Properties predicted by machine learning (not calculations)

Cu1 P2 (P2_1/c, no. 14) by ML-r²SCAN => static dielectric constant 14.5
orthorhombic CaTiO3 (010) on a cubic CdSe (100) substrate by ML-r²SCAN+rVV10 (remark: this method failed a lab check) => work of separation 0.77 J/m²